All results below come from a machine-learned surrogate that estimates what the named method would give; none is a calculation or measurement. Some random noise has been added.

ML-estimated HSE06 | the Mo_i–F_i center in Ge | pairing energy (neutral pair from neutral constituents, isolated defects minus complex) | 0.97 eV
What does ML-estimated HSE06 give for the binding energy (positive if they attract) (between neutral defects) of a niobium-on-germanium substitution next to a gold interstitial defect in zinc-blende SiGe (ordered alloy)? 2.9 eV.
When Ni on Si's site next to interstitial Co in diamond cubic Si (Fd-3m) is treated with ML-estimated HSE06, the E_bind (neutral defects, energy released on pairing) is 1.41 eV.
For a single Zr interstitial trapped by the PV complex in diamond cubic Si (Fd3̄m), ML-estimated HSE06 gives the trap binding energy (last interstitial only, all species neutral, positive if trapped) as 3.4 eV.
For the Li_i-In_Ge associate in zinc-blende Si0.5Ge0.5 (ordered alloy), we find the ML-estimated HSE06 pairing energy (isolated defects minus complex) for neutral defects to be 1.7 eV.
With exchange and correlation described by ML-estimated HSE06, the binding energy (positive if they attract) (between neutral defects) for a complex of H in an interstitial position and substitutional Ti (H_i–Ti_Si) in diamond cubic Si (Fd-3m) is about 1.1 eV.
ML-estimated HSE06 predicts the pairing energy (neutral pair from neutral constituents, positive if bound) for the Na_Si–Co_i pair in Si-I to be 2.69 eV.
